Formula & Symmetry & Case & Method & Remark & Ionization potential [eV] \\
\hline
Eu2Zn(BO3)2 (111) & C2/m & from the bulk band edges & ML-r2SCAN & - & 2.5 \\
Al4As6O21 (10-12) & P-62c & from the bulk band edges & ML-r2SCAN & - & 8.6 \\
KSrBP2O8 (10-1) & Cc & from the bulk band edges & ML-r2SCAN & - & 7.3 \\
SrMg2N2 (0001) & P-3m1 & from the bulk band edges & ML-HSE06 & - & 3.6 \\
Nd4Te4BrO12F3 (101) & P1 & from the bulk band edges & ML-r2SCAN+U & 4f levels left out & 6.6 \\
CsNH2 & P21/m & (011) surface, from the bulk band edges & ML-r2SCAN+rVV10 & - & 2.9 \\
Zr3Pt4Sb4 & I-42m & (101) surface, from the bulk band edges & ML-r2SCAN & - & 4.6 \\
SrZnO2 (10-17) & R-3m & from the bulk band edges & ML-r2SCAN & - & 4.5 \\
RbNd2Tl3ZnO9 (001) & I4/mmm & from the bulk band edges & ML-HSE06 & 4f levels left out & 4.8 \\
CeTiV2O6 (232) & P1 & from the bulk band edges & ML-HSE06 & - & 4.2 \\
Sr2ScRuO6 (210) & Fm-3m & from the bulk band edges & ML-r2SCAN & - & 4.5 \\
ordered In0.5Ga0.5As (11-20) & R3m & from the bulk band edges & ML-HSE06 & - & 5.1 \\
double perovskite Y2CoMnO6 (10-1) & - & from the bulk band edges & ML-r2SCAN+U & - & 5.7 \\
CuTiF6 & P-1 & (01-4) surface, from the bulk band edges & ML-r2SCAN & - & 8.1 \\
C18H20Cu2I2Br2Te4S2 & P-1 & (-121) surface, from the bulk band edges & ML-HSE06 & - & 5.3 \\
SrLaAuTe2S (130) & Cmcm & from the bulk band edges & ML-r2SCAN+rVV10 & - & 4.4 \\
Tl4Ta2O11 (001) & P-1 & from the bulk band edges & ML-r2SCAN+rVV10 & - & 7.1 \\
BaDy2PdO5 (101) & P4/mbm & from the bulk band edges & ML-r2SCAN & 4f levels left out & 4.3 \\
Sr3Si2O7 (010) & P21/c & from the bulk band edges & ML-r2SCAN & - & 4.6 \\
InSnCN (101) & P-1 & from the bulk band edges & ML-r2SCAN & - & 4.8 \\
La2Ti3O9 (111) & Cm & from the bulk band edges & ML-r2SCAN+U & - & 6.2 \\
Cu3In3GeSe8 (100) & P-4 & from the bulk band edges & ML-r2SCAN+rVV10 & - & 5.3 \\
LaBiAl2O6 (130) & Imm2 & from the bulk band edges & ML-r2SCAN & - & 6.3 \\
Cs4SiTe4 (211) & P-43n & from the bulk band edges & ML-HSE06 & - & 4.0 \\